Estimated by a model fitted to DFT

monoclinic HfO2 (P21/c), Sr at a site normally held by Hf and the As_O substitutional defect on neighbouring sites; ML-predicted HSE06; binding energy evaluated at the host's own trapped hole's level 0.89 eV
monoclinic ZrO2, La_Zr-Cr_i pair; ML-estimated HSE06; binding energy (positive if they attract) (Fermi level at the host's own trapped hole's level) 0.21 eV
wurtzite GaN, Ca on Ga's site next to Ti on Ga's site; surrogate HSE06; binding energy (positive if they attract) (between neutral defects) 3.1 eV
4H-SiC, extra, interstitial chlorine atom beside a missing silicon atom; ML-HSE06; energy lowering upon pairing, v_Si(-1) + Cl_i(+1) → v_Si–Cl_i(0) 3.93 eV
α-Al2O3, interstitial Cl next to interstitial H; ML-estimated HSE06; neutral-state association energy 3.25 eV
Hf0.5Zr0.5O2 in hafnia's polar orthorhombic form, with Hf and Zr in alternate (001) planes, nearest-neighbour pair of Ge occupying one Hf site and interstitial Hf; estimated HSE06; binding energy associated with Ge_Hf(0) + Hf_i(+4) → Ge_Hf–Hf_i(+4) 1.03 eV
zinc-blende GaAs (F-43m), Mg-on-Ga substitution next to Y occupying one Ga site; surrogate HSE06; complex binding energy with E_F at mid-gap -0.01 eV